{"compound": "Ti₃Sn₇O₂₀ (titanium tin oxide)", "space_group": "Cmmm", "system": "Nb_Sn center, in the growth that favours it most", "method": "ML-r2SCAN with HSE06 band edges", "remark": "further charges may be stable", "midgap formation energy [eV]": -0.33}
{"compound": "Zn17HgTe2Se16", "space_group": "P1", "system": "Al on Zn's site", "method": "an ML model of the study of a defect (r2SCAN, against HSE06's band edges, with one trapped carrier's self-interaction removed)", "remark": "further charges may be stable", "formation energy of the defect with the Fermi level at mid-gap, under growth conditions that favour it [eV]": 0.14}
{"compound": "Ba4ZrAs4", "space_group": "P42/nmc", "system": "interstitial H", "method": "an ML model of the study of a defect (r2SCAN, against HSE06's band edges)", "remark": "further charges may be stable", "formation energy of the defect with the Fermi level at mid-gap, under growth conditions that favour it [eV]": 0.94}
{"compound": "CaDy₂Te₄ (calcium dysprosium telluride)", "space_group": "P2/m", "system": "Hᵢ center, in the growth that favours it most", "method": "ML-r2SCAN+rVV10 with HSE06 band edges", "remark": "further charges may be stable", "midgap formation energy [eV]": 1.63}